Surrogate-model predictions

Compound  Method  Remark  Work of separation [J/m^2]
YZn (100) [Pm-3m] grown on BaTiO3 (100) [Amm2]  ML-estimated r2SCAN+rVV10  this method failed a lab check: work of separation  2.5
NbIr (110) [P4/mmm] grown on TaN (10-11) [P-6m2]  ML-estimated r2SCAN+rVV10  -  5.3
LiTl (110) [Pm-3m] grown on MoN (10-10) [P63mc]  ML-estimated r2SCAN+rVV10  -  1.6
Mg2SiO4 (101) [Pnma] grown on Li3PO4 (101) [Pnma]  ML-estimated r2SCAN+rVV10  -  1.7
Fe2B (001) [I4/mcm] grown on PdHg (101) [P4/mmm]  ML-estimated r2SCAN+rVV10  -  2.8
Pm-3m Ba3SnO(110) on R-3c Ga2O3(01-12)  ML-estimated r2SCAN+rVV10  this method failed a lab check: work of separation  1.3
Fm-3m Ni(111) on I4/mcm Co2B(101)  ML-estimated r2SCAN+rVV10  -  3.7
P63/mmc Nb2GaC(10-10) on Amm2 La4O4Se3(110)  ML-estimated r2SCAN+rVV10  this method failed a lab check: work of separation  1.5
Rh (111) [Fm-3m] grown on Ca3SiO (001) [Pnma]  ML-estimated r2SCAN+rVV10  this method failed a lab check: work of separation  2.1
Pt (111) [Fm-3m] grown on CsPbF3 (100) [Pm-3m]  ML-estimated r2SCAN+rVV10  this method failed a lab check: work of separation  0.7
BaSrTi2O6 (100) [I4mm] [perovskite (110)] grown on GdScO3 (001) [Pnma]  ML-estimated r2SCAN+rVV10  -  2.9
Bi2Te2Se (0001) [R-3m] grown on MgBr2 (0001) [P-3m1]  ML-estimated r2SCAN+rVV10  -  0.2